Machine-learning estimates, not calculations

ML-predicted hybrid DFT (HSE06) gives interstitial Hf next to interstitial O in monoclinic HfO2 (P21/c) (remark: shallow levels aren't counted) a transition level above valence band (+2/+1) of 4.03 eV.

ML-predicted hybrid DFT (HSE06) gives a Si self-interstitial paired with an interstitial C atom in Si (silicon) (remark: shallow levels aren't counted) a transition level above valence band (+1/0) of 0.57 eV.